Estimated by a model fitted to DFT

ML-r2SCAN+rVV10 run on film of cubic SrPd2(110) on tetragonal MnIr(112) finished: work of separation = 3.52 J/m²
ML-r2SCAN+rVV10 run on Fm-3m TiN(100) on P4/mmm Sr2Nb5O9(001) finished: work of separation = 2.35 J/m²